# Values estimated by a neural network for known or invented materials (not first-principles results)

| crystal | space group | theory | maximum energy harvesting figure of merit [GPa] |
|---|---|---|---|
| Be2In2O5 | R3m | ML-r2SCAN | 1.42 |
| ordered Mg3MnSn0.5Ge1.5P6 | I-4, No. 82 | ML-r²SCAN+rVV10 and r²SCAN | 0.43 |
| In1 La2 S6 Sc1 | R3, No. 146 | ML-r2SCAN | 2.24 |
| F7 In1 Si1 | P21, No. 4 | ML-r2SCAN | 1.54 |
| Al1 Rb1 Se2 | I-42d, No. 122 | ML-r²SCAN+rVV10 and r²SCAN | 1.70 |
| ZnV2O4 | C2221 | ML-r²SCAN+U and HSE06 | 0.25 |
| Br3 Ge1 In1 N4 O10 | Pmc21, No. 26 | ML-r²SCAN and HSE06 | 0.31 |
| Ba1 Be1 O2 | I-42d, No. 122 | ML-r2SCAN | 7.31 |
| As1 Ni2 O7 P1 | Cm, No. 8 | ML-r2SCAN | 7.61 |
| Fe4 Mg1 O8 Sr1 | F-43m, No. 216 | ML-r²SCAN+U and HSE06 | 0.80 |
| Ba2Fe2OTe3 | P-4m2 | ML-r²SCAN and PBEsol+U | 0.41 |
| Sr2SiB2O7 | P-421m | ML-r2SCAN | 0.39 |
| In4 Nd3 O12 Sm1 | P-6m2, No. 187 | ML-r2SCAN | 0.29 |
| O7 Se2 Sr1 | P21, No. 4 | ML-r2SCAN | 0.86 |
| Be5Te3Se2 | I-4m2 | ML-r2SCAN | 0.98 |
| AgBe2AlSe4 | Cm | ML-r²SCAN+rVV10 and r²SCAN | 0.61 |
| Nb1 S4 Tl3 | I-43m, No. 217 | ML-r²SCAN+rVV10 and r²SCAN | 6.61 |
| Cu1 In1 S12 Zn10 | P31m, No. 157 | ML-r2SCAN | 0.61 |
| Ca2 Hg1 La2 Pa4 S16 | I-42d, No. 122 | ML-r2SCAN | 0.54 |
| S6 Sn1 Sr8 | P63cm, No. 185 | ML-r2SCAN | 0.45 |
| SrAl12O19 | P63mc | ML-r2SCAN | 2.30 |
| B1 Cs1 O3 Sr1 | P213, No. 198 | ML-r2SCAN | 0.01 |
| O4 Sr1 V2 | C2221, No. 20 | ML-r²SCAN+U and HSE06 | 0.35 |
| CaZn2(AsO4)2·4H2O | Pc | ML-r2SCAN | 1.90 |